Read every value below as a machine-learned estimate of what the stated method would give, not as a calculation or measurement. Some random noise has been added.

When P on O's site next to interstitial N in monoclinic ZrO2 (P21/c) is treated with ML-estimated HSE06, the complex binding energy (neutral defects, positive if bound) is 1.49 eV.
Using ML-estimated HSE06, we find that the trap binding energy (last interstitial only, all species neutral, positive if trapped) for Si containing interstitial Zn attached to a vacant site bordered by two B in substitutional positions is 4.40 eV.
In the case of a defect pair in MoTe2 monolayer with Ga substituting for Te next to Bi at a site normally held by Mo (remark: all defects neutral), the defect-pair binding energy from ML-estimated HSE06 is 0.9 eV.
ML-estimated HSE06 | the complex formed when an extra Pt atom between lattice sites joins a single Bi2V defect in diamond cubic Si | trap binding energy (last interstitial only, all species neutral, positive if trapped) | 2.55 eV
[ML-estimated r2SCAN] The minimum segregation energy (interface minus semiconductor interior, at the most favourable site) for the Ti/Si (001) heterointerface hosting a single Zn interstitial (remark: an idealized interface) is about -2.17 eV.
Note on P on O's site next to interstitial Cl in theta-Al2O3 (C2/m): binding energy (positive if they attract) (between neutral defects) with ML-estimated HSE06 is 1.5 eV.
With the ML-estimated HSE06 functional, the binding energy (drop in energy from two distant neutral defects to one neutral pair) for the nearest-neighbour configuration of one O atom adsorbed on the sheet and a single Mo adatom in MoTe2 monolayer works out to 1.1 eV.
